ML estimates for known or invented materials.

Crystal, Symmetry, Theory, Young's modulus E [GPa]
alpha-YbH2, -, ML-r²SCAN, 102
TaIr2Cu, No. 139, ML-r²SCAN, 299
LaMn2Sn2, No. 74, ML-r²SCAN, 96
La12RuCu6, No. 216, ML-r²SCAN, 28.4
H10Ir6C6SeS, No. 2, ML-r2SCAN+rVV10, 133
K2U2SiO8F2, No. 141, ML-r²SCAN, 69
Pd2HfFe, No. 225, ML-r²SCAN, 99
Ti4ScP4N, No. 11, ML-r²SCAN, 224
Al2CuS, No. 71, ML-r²SCAN, 92
Nb4SiNi4Sb3, No. 108, ML-r²SCAN, 188
Ti2ReRu, No. 123, ML-r²SCAN, 278
Sr5Y2In7Ag2, P-3m1, ML-r²SCAN, 55
Y12In3AgIr6, No. 123, ML-r²SCAN, 92
LuRh2In, P-3, ML-r²SCAN, 138
Li3WO3N, No. 31, ML-r²SCAN, 84
Sn3P2Pt10W5, No. 59, ML-r²SCAN, 189
Cr2Te2WSe4, No. 12, ML-r2SCAN+rVV10, 58
MgGa11Pd8Pt6, R3m, ML-r²SCAN, 111
CdBe7As8O28, No. 1, ML-PBEsol, 100
Ga3Ir2Ru3Rh5W2, Cmmm, ML-r²SCAN, 349
Ti2Ni2Co3, No. 12, ML-r²SCAN, 209
CaYV2O6, No. 7, ML-r2SCAN+U, 250
Hf3Pt3Se4, R-3m, ML-r²SCAN, 54
Ca3Pt4Al4, No. 217, ML-PBEsol, 66
Er5Mg2Pd2Te2, No. 44, ML-r²SCAN, 74
Zr7ReTe8, No. 47, ML-PBEsol, 101
AgCuAl2P4, No. 82, ML-r²SCAN, 97
Hf3NiIr2CrGa2, No. 38, ML-r²SCAN, 198
RbCoPt2O6, P-31m, ML-r2SCAN+U, 82
Mg2Sn3Mo2PbO12, No. 217, ML-r2SCAN+U, 149
Rb2AgLuF6, Imma, ML-r2SCAN+U, 39.2
TeZrAl, Pnma, ML-r²SCAN, 117